## Na(110) on YAlO3(001) (orthorhombic perovskite structure)
ML-r2SCAN+rVV10 with HSE06 band edges results
electron barrier: 2.6 eV

## C$_{19}$H$_{25}$PO$_{8}$ (#1)
ML-r2SCAN+rVV10 results
mean electron mass: 10 electron masses

## Rb$_{2}$Te$_{5}$ (#166)
ML-r2SCAN+rVV10 results
predicted band gap: 0.4 eV

## La$_{8}$PbSn$_{5}$ (#82)
ML-r²SCAN results
shear modulus: 26 GPa

## TaMoN (P4/nmm), neutral Ta vacancy, Ta-rich
ML-r²SCAN results
defect formation energy: 2.4 eV

## cubic GaAs(110) on top of orthorhombic BaAu$_{2}$P$_{4}$(001)
ML-r2SCAN+rVV10 with HSE06 band edges results
valence offset (film less substrate): 0.0 eV

## Ba$_{4}$ZrO$_{6}$ (#167)
ML-r2SCAN0 results
predicted band gap: 5.7 eV

## melt-quenched amorphous Ta$_{2}$O$_{5}$–GeO$_{2}$ (38.9 mol% Ta$_{2}$O$_{5}$, 61.1 mol% GeO$_{2}$)
ML-r²SCAN results
remark: a learned potential made the glass
formation energy: -2.6 eV/atom

## LiGaCr2O8 (C2/m)
ML-r²SCAN results
remark: without LO-TO splitting
top optical phonon: 1034 cm⁻¹

## rhombohedral NaTmS$_{2}$(0001) contacted by body-centered cubic Na(110)
ML-r2SCAN+rVV10 with HSE06 band edges results
remark: this method failed a lab check; 4f levels left out
electron barrier: 0.4 eV

## Ag$_{0.5}$K$_{0.5}$NbO$_{3}$/SrTi$_{0.75}$Hf$_{0.25}$O$_{3}$, (001) orientation, at the in-plane lattice constant of SrTiO$_{3}$
an ML model of a dielectric-dependent hybrid + spin-orbit coupling results
remark: this method failed a lab check
electron barrier from the first layer into the second: 0.6 eV

## AuIn$_{2}$(111)/single-layer GaS junction
ML-r2SCAN+rVV10 with HSE06 band edges results
remark: this method failed a lab check
electron barrier: 0.6 eV

## BeGa$_{2}$SiN$_{4}$ (#7), v$_{N}$
ML-r2SCAN with HSE06 band edges results
remark: further charges may be stable
transition level above valence band (+1/0): 3.7 eV

## Ba5Ge3Sb4Te14 (C2/m)
ML-r2SCAN+rVV10 results
hole mass: 0.6 m_e

## BiInO3 (Pnma)
ML-r²SCAN results
remark: without LO-TO splitting
top optical phonon: 590 cm⁻¹

## Mg$_{0.5625}$Zn$_{0.4375}$S/Al$_{0.75}$Ga$_{0.25}$As$_{0.75}$Sb$_{0.25}$, (001) orientation, at the in-plane lattice constant of AlAs$_{0.25}$Sb$_{0.75}$
ML-HSE06 + spin-orbit coupling results
remark: this method failed a lab check
electron barrier from the first layer into the second: 0.1 eV

## LiBC (#64)
ML-r²SCAN results
mean lattice thermal conductivity with one isotope of each element at 300 K by the Boltzmann equation in r2SCAN: 51 W/(m K)

## β-Al$_{0.75}$In$_{0.5}$Ga$_{0.75}$O$_{3}$/β-AlGaO$_{3}$, (001) orientation, at the in-plane lattice constant of β-Al$_{0.25}$In$_{0.25}$Ga$_{1.5}$O$_{3}$
an ML model of a dielectric-dependent hybrid + spin-orbit coupling results
remark: this method failed a lab check
hole barrier from the first layer into the second: 0.2 eV

## NbPt15Sb4 (P4/mmm)
ML-r²SCAN results
bulk modulus: 203 GPa

## Ta$_{3}$YB (#12), (131) face
ML-r2SCAN+rVV10 results
work function: 3.9 eV

## Cd$_{3}$Ag$_{6}$Bi$_{6}$Pt (#148)
ML-r2SCAN+rVV10 results
bulk modulus: 70 GPa

## Nb5Te4 (I4/m), (100) surface
ML-PBEsol results
surface energy: 0.5 J/m²

## BeAl$_{2}$S$_{4}$ (#2)
ML-HSE06 results
electronic permittivity: 5.0

## melt-quenched amorphous Lu$_{2}$O$_{3}$–SnO$_{2}$–Ga$_{2}$O$_{3}$ (30.4 mol% Lu$_{2}$O$_{3}$, 51.9 mol% SnO$_{2}$, 17.8 mol% Ga$_{2}$O$_{3}$)
ML-r2SCAN+rVV10 results
remark: a learned potential made the glass
density: 7.5 g/cm³